ML-r2SCAN+rVV10 with HSE06 band edges predicts that a TaN(10-10) [P-62m] contact to AlInN2(010) [wurtzite (10-10)] (remark: this method failed a lab check) has an n-type barrier height of 0.4 eV.

ML-DFT-r2SCAN gives a dilute Au solute in Zr (space group P63/mmc) a heat of solution with respect to the pure elemental solute of -0.7 eV.

ML-DFT-r2SCAN gives Fe45Co30Zr25 glass (remark: a learned potential made the glass; the modulus is about 15% above a fully relaxed glass's) a Young's modulus E of 122 GPa.

ML-DFT-r2SCAN predicts that Cs6Rb2ZrSnO8 (space group P21, no. 4) (temperature: 300) has a κ_L (avg., isotopically pure, 300 K, r2SCAN-BTE) of 0.5 W m⁻¹ K⁻¹.

ML-r2SCAN with HSE06 band edges predicts that a RhPb/AlAs(001) Schottky contact (remark: this method failed a lab check) has an n-type barrier height of 1.0 eV.

ML-r2SCAN+rVV10 gives PdAs2(100)/Hf3AlN(001) (remark: this method failed a lab check) a separation work of 2.9 J m⁻².

ML-DFT-HSE06 predicts that the (110) surface of Li4SiP8 (space group I41/a, no. 88) (from the bulk band edges) has an ionization energy of 5.0 eV.

ML-DFT-r2SCAN gives Ca3Pd2As3 (space group Cmcm, no. 63) a bulk modulus of 71 GPa.

ML-r2SCAN+rVV10 predicts that amorphous Al57Si20Li13P10 oxide (remark: a learned potential made the glass) has a density of 2.7 g/cm³.

ML-DFT-r2SCAN predicts that the (0001) surface of Na2PtC2 (space group P-3m1, no. 164) has a surface energy γ of 0.3 J m⁻².

ML-r2SCAN+rVV10 predicts that amorphous Se80Te12As8 (remark: a learned potential made the glass) has a density of 4.5 g/cm³.

ML-r2SCAN with HSE06's shift gives amorphous Si0.89B0.11O0.8N0.77 (remark: a learned potential made the glass; this method failed a lab check) a predicted Tauc gap of 5.1 eV.